Estimated by a model fitted to DFT

elemental silicon, (Al_Si–Ag_Si) defect complex | ML-predicted HSE06 (remark: shallow levels aren't counted) | acceptor level (0/−1) above Ev: 0.62 eV
cubic yttrium(III) oxide (Ia3̄, cubic), (Fe_Y–Al_Y) defect complex | ML-estimated HSE06 | complex binding energy (positive if bound) for (Al_Y–Fe_Y)⁻² formed from Al_Y⁻¹ + Fe_Y⁻¹: 0.27 eV
quartz (silicon(IV) oxide) (P3₂21, trigonal), (Oᵢ–Al_Si) defect complex | ML-estimated HSE06 (remark: shallow levels aren't counted) | donor level (+1/0) above Ev: 1.15 eV
3C-carborundum, (Pd_Si–Ag_Si) defect complex | ML-predicted HSE06 | complex binding energy (positive if bound) for Fermi energy at the valence band edge: 0.39 eV
cubic diamond (carbon), (Mnᵢ–Vac_C) defect complex | surrogate HSE06 | complex binding energy (positive if bound) for (Vac_C–Mnᵢ)⁺¹ formed from Vac_C⁰ + Mnᵢ⁺¹: 7.24 eV
monoclinic zirconium oxide (P2₁/c, monoclinic), (Oᵢ–Mn_Zr) defect complex | ML-estimated HSE06 | complex binding energy (positive if bound) for (Mn_Zr–Oᵢ)⁻¹ formed from Mn_Zr⁻¹ + Oᵢ⁰: 0.42 eV
zinc-blende GaAs (F-43m), Be on Ga's site next to interstitial H | ML-predicted HSE06 | complex binding energy (positive if bound) for neutral defects: 2.09 eV
gallium mononitride, (La_Ga–Cd_Ga) defect complex | estimated HSE06 | complex binding energy (positive if bound) for Fermi energy at the conduction band edge: 0.03 eV
cuprite (dicopper oxide), (C_O–Al_Cu) defect complex | ML-HSE06 (remark: shallow levels aren't counted) | donor level (+1/0) above Ev: 0.75 eV
HfZrO4 (Pc), Fe on Zr's site next to La on Hf's site, an ordered alloy | surrogate HSE06 | complex binding energy (positive if bound) for Fermi level at the host's own trapped hole's level: 0.36 eV
α-quartz germanium oxide (P3₁21, trigonal), diffusion of oxygen-site selenium via oxygen vacancies, q=0 | ML-predicted HSE06 | migration barrier: 3.77 eV
monoclinic HfO2 (P21/c), Cd on Hf's site next to Sn on Hf's site | ML-estimated HSE06 | complex binding energy (positive if bound) for (Cd_Hf–Sn_Hf)⁰ formed from Cd_Hf⁰ + Sn_Hf⁰: 0.21 eV
indium gallium zinc oxide (P2/m, monoclinic), (W_In–S_O) defect complex, chemically ordered alloy | ML-HSE06 | complex binding energy (positive if bound) for (S_O–W_In)⁺¹ formed from S_O⁰ + W_In⁺¹: 0.09 eV
bixbyite indium sesquioxide (Ia3̄, cubic), (Sc_In–Mg_In) defect complex | ML-HSE06 | complex binding energy (positive if bound) for neutral defects: 0.18 eV
anatase (titanium(IV) oxide), (Si_Ti–Ag_Ti) defect complex | estimated HSE06 | complex binding energy (positive if bound) for neutral defects: 0.55 eV
β-gallia (C2/m, monoclinic), diffusion of gallium-site strontium via gallium vacancies, q=-4 | ML-predicted r²SCAN | migration barrier: 2.34 eV
orthorhombic disilicon dinitride oxide (Cmc2₁, orthorhombic), interstitial carbon (Cᵢ) diffusion, q=-2 | ML-estimated HSE06 | migration barrier: 1.94 eV
gold, diffusion of gold-site vanadium via gold vacancies | ML-predicted r²SCAN | migration barrier: 0.58 eV
zinc monoxide, (Sn_Zn–As_Zn) defect complex | surrogate HSE06 (remark: shallow levels aren't counted) | transition level (+5/+3) above Ev: 0.51 eV
indium monophosphide, (Zr_In–Mo_In) defect complex | ML-predicted HSE06 (remark: shallow levels aren't counted) | double donor level (+2/+1) above Ev: 0.85 eV
HfSiO4 (I41/amd), Zn on Si's site next to a vacancy of O | ML-HSE06 | complex binding energy (positive if bound) for (Zn_Si–Vac_O)⁻² formed from Zn_Si⁻² + Vac_O⁰: 0.84 eV
2H-MoS2 (P63/mmc), B on Mo's site next to Fe on Mo's site | surrogate HSE06 | complex binding energy (positive if bound) for (B_Mo–Fe_Mo)⁻¹ formed from B_Mo⁻¹ + Fe_Mo⁰: 0 eV
α-Al2O3 (R-3c), Be on Al's site next to a vacancy of Al | ML-estimated HSE06 (remark: shallow levels aren't counted) | triple donor level (+3/+2) below Ec: 8.09 eV
aluminium nitride, (Nᵢ–As_N) defect complex | ML-estimated HSE06 | complex binding energy (positive if bound) for Fermi energy at the valence band edge: 0.75 eV